Compound  Space group  Case  Functional  Remark  Result
monolayer ZrNCl on Pb(111)  -  -  ML-r2SCAN+rVV10 with HSE06 band edges  this method failed a lab check  n-SBH 0.14 eV
Nb<sub>4</sub>CN<sub>3</sub>  P-6m2  -  ML-DFT (r2SCAN)  -  predicted band gap 0.00 eV
Rb<sub>6</sub>Nb<sub>4</sub>Se<sub>6</sub>O<sub>19</sub>  R32  -  ML-hybrid DFT (HSE06)  -  high-frequency relative permittivity 3.30
iridium diarsenide (IrAs<sub>2</sub>)  P2<sub>1</sub>/c  (011) surface  ML-DFT (r2SCAN)  -  γ<sub>surf</sub> 1.39 J/m^2
amorphous Hf87Se13 oxide  -  -  ML-r2SCAN+rVV10  a learned potential made the glass  energy of formation from the elements -3.45 eV per atom
NaTlCuBr<sub>3</sub> (sodium thallium copper bromide)  P2<sub>1</sub>/m  -  ML-r2SCAN+rVV10  -  valence-band hole effective mass 5.4 m_0
Si0.125Ge0.875/Si0.1875Ge0.8125 on Sn(001)  -  -  ML-HSE06 + SOC  this method failed a lab check  valence band lineup (first layer measured from the second layer) 0.04 eV
titanium germanium tantalum oxide glass (Ti<sub>0.41</sub>Ge<sub>0.31</sub>Ta<sub>0.28</sub>O<sub>2.14</sub>)  -  -  ML-r2SCAN+rVV10  a learned potential made the glass  energy of formation from the elements -2.72 eV per atom
Au12AlGe3  P4/mmm  -  ML-DFT (r2SCAN)  -  free-carrier plasma frequency 5.57 eV
junction between In<sub>0.125</sub>Ga<sub>0.875</sub>As<sub>0.25</sub>P<sub>0.75</sub> and In<sub>0.4375</sub>Al<sub>0.0625</sub>Ga<sub>0.5</sub>P on a (110) GaAs<sub>0.1875</sub>P<sub>0.8125</sub> substrate  -  -  ML-HSE06 + SOC  this method failed a lab check  conduction band lineup (second layer measured from the first layer) -0.17 eV
mercuric iodide (001)/strontium selenide (100)  -  -  ML-r2SCAN+rVV10 with HSE06 band edges  -  valence band lineup (film measured from the substrate) -1.14 eV
Lu<sub>2</sub>PtTe<sub>2</sub> (lutetium platinum telluride)  R-3m  -  ML-r2SCAN+rVV10  -  free-carrier plasma frequency 1.71 eV